Approximate values: calculated results with some random noise added.

The entry for B in place of Al, Ga or In at the interface of In0.5Al0.5As on In0.5Ga0.5As(001) (1.44×10¹⁴ per cm²) records the approximate HSE06 partition energy E_part (in In₀.₅Al₀.₅As − in In₀.₅Ga₀.₅As) as 0.1 eV.
Going by approximate HSE06, the change in the band discontinuities ΔEv and ΔEc (Al₀.₂₅Ga₀.₇₅N minus GaN) for In_Al or In_Ga at the Al₀.₂₅Ga₀.₇₅N/GaN(0001) interface (2.85 × 10¹⁴ atoms per square centimeter) should be -0.1 eV.
Using approximate r²SCAN, we find that the Em in the (0 0 1) plane for vacancy-assisted diffusion of substitutional Ni on Ti sites in hcp Ti is about 0.35 eV.
Result for the junction between In₀.₁₂₅Al₀.₃₁₂₅Ga₀.₅₆₂₅P and AlP (substrate: AlP(001)), approximate HSE06 with spin–orbit coupling level, valence-band edge of the first layer above that of the second layer: 0.26 eV.
Within approximate r²SCAN, the dopant energy on the Al sublattice deep inside AlAs, relative to the primary interface site for Be in place of Al or Ga at the interface of AlAs on GaAs(001) (1.56×10¹⁴ per cm²) comes to about 0.3 eV.
Here the conduction-band edge of the top layer above that of the bottom layer for BiTeCl on phosphorene (remark: unreliable, as it has next to no gap) is given by approximate r²SCAN+rVV10 with HSE06 band edges as about -2.08 eV.
What does approximate HSE06 give for the metastable transition level ε(0/+) measured from the VBM of the Se_As–S_As pair in cubic GaAs (remark: the host may rearrange around S_As–Se_As(0))? 0.6 eV.
